glassy W₀.₆₈B₀.₂₄Ta₀.₀₈ by ML-r²SCAN (remark: a learned potential made the glass; the modulus is about 15% above a fully relaxed glass's) -> elastic modulus 265 GPa
silicon yttrium calcium oxynitride glass (Si₀.₇₄Y₀.₁₅Ca₀.₁₁O₁.₄₃₅N₀.₂₅₃) by ML-r2SCAN+rVV10 (remark: a learned potential made the glass) -> elastic modulus 91 GPa
glassy Al₀.₈Hf₀.₁₃B₀.₀₇ by ML-r²SCAN (remark: a learned potential made the glass; the modulus is about 15% above a fully relaxed glass's) -> elastic modulus 104 GPa
amorphous Al42Hf41Ti17 oxide by ML-r2SCAN+rVV10 (remark: a learned potential made the glass) -> elastic modulus 149 GPa
amorphous Zr41Co21Mo16Al22 by ML-r²SCAN (remark: a learned potential made the glass; the modulus is about 15% above a fully relaxed glass's) -> elastic modulus 107 GPa
silicon-boron-carbon-nitrogen glass (24 at.% Si, 21 at.% B, 47 at.% C and 8 at.% N, 2.681 g/cm3) by ML-r2SCAN+rVV10 (remark: a learned potential made the glass) -> elastic modulus 288 GPa
In₀.₄₁Se₀.₃₅Si₀.₂₄ glass by ML-r2SCAN+rVV10 (remark: a learned potential made the glass) -> elastic modulus 42 GPa
amorphous Ca52Si24C24 at 2.067 g/cm³ by ML-r2SCAN+rVV10 (remark: a learned potential made the glass) -> elastic modulus 44 GPa
Se₀.₅₉As₀.₂₁Sb₀.₁₄Ge₀.₀₆ glass by ML-r2SCAN+rVV10 (remark: a learned potential made the glass) -> elastic modulus 16 GPa
Se₀.₄₁S₀.₄₁Ge₀.₁₈ glass by ML-r2SCAN+rVV10 (remark: a learned potential made the glass) -> elastic modulus 12 GPa
Te₀.₅₉Nb₀.₃₈Ti₀.₀₃O₂.₁₉ glass by ML-r2SCAN+rVV10 (remark: a learned potential made the glass) -> elastic modulus 56 GPa
amorphous H33N19Si29B19 at 1.552 g/cm³ by ML-r2SCAN+rVV10 (remark: a learned potential made the glass) -> elastic modulus 42 GPa
SiCNH glass (atomic ratio Si:C:N:H = 20:43:24:13, 2.088 g/cm3) by ML-r2SCAN+rVV10 (remark: a learned potential made the glass) -> elastic modulus 135 GPa
amorphous Ga76N16Zn8 oxide by ML-r2SCAN+rVV10 (remark: a learned potential made the glass) -> elastic modulus 105 GPa
indium zinc tin oxide glass (Zn/(In+Zn+Sn) = 0.2, Sn/(In+Zn+Sn) = 0.15) by ML-r2SCAN+rVV10 (remark: a learned potential made the glass) -> elastic modulus 109 GPa
amorphous Si67La18B15 oxynitride with 72% N by ML-r2SCAN+rVV10 (remark: a learned potential made the glass) -> elastic modulus 143 GPa